Formula; Symmetry; System; Method; Remark; Transition level above valence band (0/-1) [eV]
HgS; F-43m; Na on Hg's site; ML-r2SCAN+rVV10 with HSE06 band edges; further charges may be stable; 0.04
tetragonal Mg5Li2Si2S10; I4; Zn dopant on a S site (Zn(S)); ML-DFT-HSE06; further charges may be stable; 3.29
GeIrSe; P21; Au on Se's site; ML-r2SCAN with HSE06 band edges; further charges may be stable; 0.33
hexagonal BaZnCO3F2; P6_3/m; K dopant on a Ba site (K(Ba)); ML-r2SCAN with HSE06 band edges; further charges may be stable; 1.39
cubic NbCu3S4; P-43m; Cu-on-Nb antisite (Cu(Nb)); ML-r2SCAN with HSE06 band edges; further charges may be stable; 1.17
orthorhombic CdSiAsP; I2_12_12_1; C dopant on a P site (C(P)); ML-r2SCAN with HSE06 band edges; further charges may be stable; 0.02
BeGeP2; I-42d; Sb on Ge's site; ML-r2SCAN with HSE06 band edges; further charges may be stable; 1.77
rhombohedral InCdSbTe; R3m; Co dopant on a Sb site (Co(Sb)); ML-DFT-HSE06; further charges may be stable; 0.08